Estimates for ideal, clean interfaces

## TiB₂ (10-12) deposited on Al (100)
ML-r2SCAN+rVV10 results
work of separation: 3.1 J/m²

## Bi₄Se₃ (0001) deposited on ZrSi (001)
ML-r2SCAN+rVV10 results
work of separation: 1.4 J/m²

## RuAl (110) deposited on AlB₂ (10-12)
ML-r2SCAN+rVV10 results
work of separation: 3.9 J/m²

## ZrTe (10-11) deposited on LuTaO₄ (010)
ML-r2SCAN+rVV10 results
remark: this method failed a lab check: work of separation
work of separation: 1.4 J/m²

## NbB₂ (0001) deposited on InP (111)B
ML-r2SCAN+rVV10 results
remark: this method failed a lab check: work of separation
work of separation: 3.6 J/m²

## NdN (100) deposited on NaMgF₃ (101)
ML-r2SCAN+rVV10 results
work of separation: 1.4 J/m²

## Ir₄Si₅ (001) deposited on YCuO₂ (11-20)
ML-r2SCAN+rVV10 results
remark: this method failed a lab check: work of separation
work of separation: 2.3 J/m²

## Ti₃Se₄ (10-10) deposited on Bi₂O₂Se (103)
ML-r2SCAN+rVV10 results
remark: this method failed a lab check: work of separation
work of separation: 1.4 J/m²

## Pnnm CuSe2(010) on Pnma MoO3(100)
ML-r2SCAN+rVV10 results
remark: this method failed a lab check: work of separation
work of separation: 0.2 J/m²

## P63/mmc Tc(10-10) on P63/mmc Zr3Al3C5(0001)
ML-r2SCAN+rVV10 results
work of separation: 3.5 J/m²

## Y₄C₅ (110) deposited on Ta₂N (10-10)
ML-r2SCAN+rVV10 results
work of separation: 2.9 J/m²

## SrRuO₃ (010) deposited on ScPt₃ (100)
ML-r2SCAN+rVV10 results
work of separation: 4.1 J/m²

## B-ended aluminium diboride-structured MgB₂ (10−14)/Li (110) interface
ML-r2SCAN+rVV10 results
remark: this method has passed no lab check, and failed one on pairs that react
work of separation: 2 J/m²

## Zr₅Si₃ (0001) deposited on Sr₂NBr (0001)
ML-r2SCAN+rVV10 results
remark: this method failed a lab check: work of separation
work of separation: 1 J/m²

## Fm-3m LaMg3(100) on Pnnm RuP2(101)
ML-r2SCAN+rVV10 results
remark: this method failed a lab check: work of separation
work of separation: 2.7 J/m²

## CsAgO (101) deposited on Ag₂SO₄ (001)
ML-r2SCAN+rVV10 results
work of separation: 0.5 J/m²